Rough figures, taken from calculations and perturbed at random

Calculations on P-site O neighboring P-site S (OP–SP) in zincblende indium phosphide in No. 216 with approximate DFT-HSE06 (remark: the host may rearrange around O_P–S_P(0)) yield a charge-state transition level (+2/0) under the CBM of 0.2 eV.
With approximate DFT-HSE06, we obtain for Sn-site Ga neighboring Sn-site Ga (GaSn–GaSn) in rutile tin dioxide an association energy (Ga$_{\mathrm{Sn}}^{-1}$ + Ga$_{\mathrm{Sn}}^{-1}$ ⇌ (Ga$_{\mathrm{Sn}}$–Ga$_{\mathrm{Sn}}$)$^{-2}$, isolated defects minus complex) of -0.56 eV.
With approximate DFT-r2SCAN, we obtain for F migration by the vacancy mechanism in In2O3 in Ia-3 (bixbyite, on O's site, paired with a vacancy of O, charge +3) (remark: The guest and the vacancy have formal charges of one sign, so they may repel, and be kept together only by the definition) a migration energy (E$_m$) for three-dimensional transport of 0.74 eV.
With approximate DFT-HSE06, we obtain for Ga-site Ca neighboring a Ga interstitial (Ca$_{\mathrm{Ga}}$–Ga$_{\mathrm{i}}$) in wurtzite gallium nitride an association energy (Ca$_{\mathrm{Ga}}^{-1}$ + Ga$_{\mathrm{i}}^{+1}$ ⇌ (Ca$_{\mathrm{Ga}}$–Ga$_{\mathrm{i}}$)$^{0}$, isolated defects minus complex) of 1.22 eV.
With approximate DFT-HSE06, we obtain for Ga on Al's site next to Si on Al's site in θ-Al2O3 in C2/m a charge-state transition level (+1/-1) referenced to the VBM of 5.68 eV.
Calculations on Ti-site Al neighboring O-site F (AlTi–FO) in rutile (titanium dioxide) with approximate DFT-HSE06 (remark: sensitive to the host's soft mode) yield an association energy (Al$_{\mathrm{Ti}}^{-1}$ + F$_{\mathrm{O}}^{0}$ ⇌ (Al$_{\mathrm{Ti}}$–F$_{\mathrm{O}}$)$^{-1}$, isolated defects minus complex) of 0.01 eV.
With approximate DFT-HSE06, we obtain for La on Zr's site next to Sc on Hf's site in HfZrO4 in Pc (an ordered alloy) an association energy (La$_{\mathrm{Zr}}^{0}$ + Sc$_{\mathrm{Hf}}^{0}$ ⇌ (La$_{\mathrm{Zr}}$–Sc$_{\mathrm{Hf}}$)$^{0}$, isolated defects minus complex) of 0.84 eV.
Calculations on Si-site P neighboring a Hf vacancy (PSi–VHf) in hafnon (hafnium silicate) with approximate DFT-HSE06 (remark: P_Si–v_Hf can rearrange into a lower defect) yield an association energy (neutral pair from neutral constituents, isolated defects minus complex) of 5.65 eV.
With approximate DFT-HSE06, we obtain for C on N's site next to interstitial H in Si2N2O in Cmc21 (remark: C_N–H_i(-2) is lower with its parts further apart) an association energy (C$_{\mathrm{N}}^{-1}$ + H$_{\mathrm{i}}^{-1}$ ⇌ (C$_{\mathrm{N}}$–H$_{\mathrm{i}}$)$^{-2}$, isolated defects minus complex) of -1.08 eV.
Calculations on B on a lattice site neighboring Mg on a lattice site (BC–MgC) in cubic diamond (carbon) with approximate DFT-HSE06 yield an association energy (B$_{\mathrm{C}}^{-1}$ + Mg$_{\mathrm{C}}^{0}$ ⇌ (B$_{\mathrm{C}}$–Mg$_{\mathrm{C}}$)$^{-1}$, isolated defects minus complex) of 1.02 eV.
Calculations on Ga-site Ge neighboring a Ga vacancy (GeGa–VGa) in beta-gallium(III) oxide with approximate DFT-HSE06 (remark: the host may rearrange around Ge_Ga–v_Ga(+1)) yield a charge-state transition level (+1/0) under the CBM of 3.62 eV.
Calculations on Ru$_{\mathrm{i}}$ migration in ordered In$_{0.5}$Ga$_{0.5}$As in No. 115 (ordered zinc-blende, +1 charge state, unpaired electrons: 1) with approximate DFT-r2SCAN (remark: The search reached its limit of time before it had tried every likely hop, so a lower path is likelier than usual) yield an E$_{mig}$ within the (0 0 1) plane of 0.18 eV.
Calculations on Mg-site Li neighboring Mg-site Na (LiMg–NaMg) in periclase (magnesium oxide) with approximate DFT-HSE06 yield an association energy (Fermi energy at the valence band edge, isolated defects minus complex) of 0.58 eV.
Calculations on Zr-site Ge neighboring Zr-site Mg (GeZr–MgZr) in monoclinic zirconium dioxide with approximate DFT-HSE06 yield a charge-state transition level (-2/-4) referenced to the VBM of 4.19 eV.
Calculations on N-site O neighboring a N vacancy (ON–VN) in w-aluminum nitride with approximate DFT-HSE06 (remark: O_N–v_N(+4) may not be converged) yield an association energy (O$_{\mathrm{N}}^{+1}$ + V$_{\mathrm{N}}^{+3}$ ⇌ (O$_{\mathrm{N}}$–V$_{\mathrm{N}}$)$^{+4}$, isolated defects minus complex) of -1.32 eV.
With approximate DFT-HSE06, we obtain for In on a lattice site neighboring a F interstitial (In$_{\mathrm{Ge}}$–F$_{\mathrm{i}}$) in diamond-cubic germanium an association energy (neutral pair from neutral constituents, isolated defects minus complex) of 0.22 eV.